Estimates, from a fitted model

# ML-estimated heat of formation [eV/atom]; ML-estimated thermal conductivity [W/(m K)]; ML-estimated volume per atom [Å³/atom]; ML-estimated Debye temperature θ_D [kelvin]
SrHBr3 -1.73 0.61 27.2 163
SrMo3Se7 -0.90 2.3 22.1 239
NaGa5 -0.12 31 20.6 257
Ba3Er2Si12H2O29 -3.19 1.7 13.47 454
LiPb2Br5 -1.16 0.39 28.9 130
CuH4Cl4O -0.86 1.5 15.18 227
C6SO6 -0.56 3.3 13.92 237
CsEuCd3Cl9 -1.83 0.69 28.3 165
Na3TiN3 -0.66 3.9 14.35 462
Ba2Cd7P6 -0.55 2.1 24.4 253
Pr0.4Y0.6Se1.97 -1.78 3.8 24.0 250
K6POs3Br18Cl3 -1.04 0.52 31.4 117
NaTbF4 -3.99 4.1 12.92 375
dipotassium diselenide (KSe) -1.10 1.1 35.3 188
auric iodide (AuI3) -0.06 0.71 37.5 104
Co2FeNi (Pm-3m, #221) -0.08 130 11.35 436
HN3 (I4/mcm, #140) 0.42 3.2 10.93 275
Ti5Cu2 (I4/mmm, #139) -0.06 17 15.61 389
NbS4 -0.72 3.9 22.2 222
Y5P3 -1.45 4.8 24.0 332
NbPO -1.74 8 13.23 516
Yb3Zr5 -0.06 8 27.0 196
Ga4C3 0.16 10 12.69 522
Hf5P3 -1.24 6.6 17.83 299
Al3Sb2 -0.13 16 24.6 272
NaTaPbO5 (C2/c, #15) -2.13 2.3 13.35 340
In7Ag3 (Im-3m, #229) -0.06 59 22.7 169
Cs2KLaCl6 -2.47 0.72 37.0 160
Ce3S5 -2.36 1.5 23.9 293
Sn0.89Ge0.11O2 -1.97 35 11.54 557
CrH8O8 (C2/c) -1.06 1.9 9.43 325
Rb2Ca2Se3O12 -1.79 1.4 16.56 289